## ScZn contact on BeTe(110)
ML-r²SCAN results
interfacial energy: -0.3 J/m^2

## CaCu$_9$Si$_4$ (calcium copper silicide) (space group I4/mcm), (001) slab
ML-RPBE results
RPBE-calculated adsorption energy E$_{ads}$ for CO: -0.7 eV

## C7HClKNO4 (space group P21/c), (010) surface
ML-r²SCAN+rVV10 results
ionization potential: 5.6 eV

## RhF3 (space group R-3c), S on F's site
ML-r²SCAN with HSE06 band edges results
remark: further charges may be stable
(0/-) level relative to the valence band maximum: 2.8 eV